Surrogate-model predictions for materials that may not exist (not first-principles results).

At the ML-DFT-r2SCAN level, Sc3Rh7As4 (#12) shows a plasma frequency of 2.6 eV. According to ML-DFT-r2SCAN, Sc3Cu2Zn (P4/mmm) has a plasma frequency of 4.7 eV. At the ML-r2SCAN+rVV10, from the Fermi surface level, La5As4Br (I4/m) shows a ⟨ω_p⟩ of 3.4 eV. At the ML-DFT-r2SCAN level, Sr3Zr4Ru2 (#44) shows a plasma frequency of 2.4 eV. According to ML-DFT-r2SCAN, AgCdCr4Se8 (#216) has a plasma frequency of 1.7 eV. At the ML-DFT-r2SCAN level, Sc2Ca3Zn3 (#6) shows a plasma frequency of 2.5 eV. At the ML-DFT-r2SCAN level, LaRuRhO2 (#119) shows a plasma frequency of 4.0 eV. At the ML-r2SCAN+rVV10 level, K2CePu2S6 (#12) shows a plasma frequency of 0.3 eV. According to ML-DFT-r2SCAN, Zr2Ta5Fe5Ir12 (#71) has a plasma frequency of 2.8 eV. According to ML-DFT-r2SCAN, CaZr2Al (Im-3m) has a plasma frequency of 3.4 eV. At the ML-r2SCAN+rVV10 level, LaNiSi (P4/nmm) shows a plasma frequency of 3.7 eV. According to ML-DFT-r2SCAN, Na3AlRe2O8 (#1) has a plasma frequency of 1.8 eV. According to ML-DFT-r2SCAN, Sc3Fe2Ti (#14) has a plasma frequency of 1.8 eV. At the ML-DFT-r2SCAN level, O2Pt4Al3In (#115) shows a plasma frequency of 4.6 eV. At the ML-DFT-r2SCAN level, SrNiIrTi2 (#119) shows a plasma frequency of 2.9 eV. According to ML-DFT-r2SCAN, WNiPd (#59) has a plasma frequency of 5.2 eV. According to ML-DFT-r2SCAN, Ti3Pd2 (#139) has a plasma frequency of 3.6 eV. At the ML-DFT-r2SCAN level, Ti5Sn3P (P42/mmc) shows a plasma frequency of 2.2 eV. At the ML-DFT-r2SCAN level, ScPt6Ga (#123) shows a plasma frequency of 4.4 eV. According to ML-DFT-r2SCAN, Hf2AgSi (#12) has a plasma frequency of 3.2 eV. At the ML-DFT-r2SCAN level, SrAgAl2 (#63) shows a plasma frequency of 4.4 eV. According to ML-DFT-r2SCAN, Ti4FeC3 (#194) has a plasma frequency of 2.5 eV. According to ML-DFT-r2SCAN, ScRhSe4 (C2/m) has a plasma frequency of 2.5 eV. At the ML-DFT-r2SCAN level, Rh4CdSb (#12) shows a plasma frequency of 3.9 eV. According to ML-DFT-r2SCAN, Hf3AlC (#63) has a plasma frequency of 4.1 eV. At the ML-DFT-r2SCAN level, Ca3Zn3In2AgAu (#44) shows a plasma frequency of 4.7 eV. At the ML-DFT-r2SCAN level, GaAuZn6 (Cm) shows a plasma frequency of 7.2 eV. At the ML model of the bands' velocities (r2SCAN, with PBEsol's spin-orbit correction) level, SrCu2P4 (I4/mmm) shows an intraband plasma energy at the r2SCAN level of 2.8 eV. According to ML-DFT-r2SCAN, TeRh2PdPt4 (R-3m) has a plasma frequency of 4.5 eV. According to ML-DFT-r2SCAN, Al2Fe7Ir2Rh25 (#146) has an intraband plasma energy at the r2SCAN level of 2.7 eV. According to ML-r2SCAN+rVV10, Y4PTe2S (P2/m) has a plasma frequency of 3.2 eV. At the ML-DFT-r2SCAN level, Sr3Pt7Cu2 (R-3m) shows a plasma frequency of 3.1 eV.